- GdScAl2Rh6O15 (R3m): ML-r²SCAN and HSE06 largest electromechanical coupling k_t² 0.82 %
- Sr3SnTe4 (Pmm2): ML-r²SCAN+rVV10 and r²SCAN largest electromechanical coupling k_t² 2.21 %
- RhSbS (No. 198): ML-r²SCAN largest electromechanical coupling k_t² 0.06 %
- BaZn2Ti2O7 (Imm2): ML-r²SCAN largest electromechanical coupling k_t² 25.64 %
- Ag3NbS4 (P-43m): ML-r²SCAN+rVV10 and r²SCAN largest electromechanical coupling k_t² 0.18 %
- B5As2PSe3 (Pmm2): ML-r²SCAN largest electromechanical coupling k_t² 0.44 %
- Mg4Zr2SnPbO12 (R3): ML-r²SCAN largest electromechanical coupling k_t² 1.49 %
- AlSe₂ (No. 1): ML-r²SCAN+rVV10 and r²SCAN largest electromechanical coupling k_t² 9.06 %
- Cu₂ScSbO₆ (No. 146): ML-PBEsol+U largest electromechanical coupling k_t² 1.20 %
- Sn(IO₃)₂ (No. 4): ML-r²SCAN and HSE06 largest electromechanical coupling k_t² 27.19 %
- NiMn₂InSe₄ (No. 121): ML-r²SCAN+rVV10 and HSE06 largest electromechanical coupling k_t² 0.23 %
- TmAgSe2 (P212121): ML-r²SCAN largest electromechanical coupling k_t² 0.04 %
- LaSc₁₅O₂₄ (No. 5): ML-r²SCAN largest electromechanical coupling k_t² 0.23 %
- MgCdHg₂Se₄ (No. 121): ML-r²SCAN+rVV10 and r²SCAN largest electromechanical coupling k_t² 1.57 %
- Fe4OSe3 (P-43m): ML-r²SCAN largest electromechanical coupling k_t² 0.55 %
- BaCd₃Si₁₀As₁₆ (No. 8): ML-r²SCAN largest electromechanical coupling k_t² 0.31 %